Estimates, from a fitted model

Each compound, then its ML-estimated highest phonon frequency ω_max [cm-1]
MnO4Y2, 635
BaBrY, 147
Cl3GaRb, 359
Gd2MnCuO6, 640
CoNdPb2, 187
Nd0.64Y0.36, 133
AgIn3Te9Tl3V, 237
Cl6TiZn (space group No. 2), 383
C3TaTi2, 693
Sm0.9Pr0.1Bi, 140
F7GdILiRh, 619
GaGeSe, 316
Bi2Se0.69S2.31, 268
InMg3NdS6, 381
BaTi0.66Nb0.34O3, 736
Au2Cl6Rb2, 320
ScTaO4, 848
MnMo2O8, 960
O3Ti (space group No. 11), 1028
H5Ta, 2135
Hg2P2S2O11, 1289
Ru2S4Zn, 404
Hf2SiC, 607
AlAu10Rb3Te2V2, 269